Surrogate-model predictions

crystal & theory & remark & work of separation [J/m²] \\
\hline
Pm-3m ThRh3(100) on Fm-3m Pd(111) & surrogate r²SCAN+rVV10 & - & 3.79 \\
C2/m TaAs2(10-1) on P63/mmc Ru(10-10) & surrogate r²SCAN+rVV10 & - & 3.38 \\
orthorhombic YSi (010)/hexagonal PtSb (10$\bar{1}$0) junction & surrogate r²SCAN+rVV10 & - & 2.08 \\
monoclinic Ni$_{3}$Sn$_{4}$ (001)/P-AuBr (001) junction & surrogate r²SCAN+rVV10 & this method failed a lab check: work of separation & 0.39 \\
tetragonal Sn (100)/orthorhombic CrB (111) junction & surrogate r²SCAN+rVV10 & - & 1.94 \\
WO$_{2}$ (100) (tugarinovite structure) covered by Pt (001) & surrogate r²SCAN+rVV10 & this method has passed no lab check, and failed one on pairs that react & 2.26 \\
orthorhombic CaH$_{2}$ (011)/trigonal Sm$_{2}$O$_{2}$Se (01$\bar{1}$1) junction & surrogate r²SCAN+rVV10 & - & 0.97 \\
rhombohedral SrSn$_{2}$As$_{2}$ (0001)/orthorhombic Cu$_{3}$AsS$_{4}$ (010) junction & surrogate r²SCAN+rVV10 & this method failed a lab check: work of separation & 0.41 \\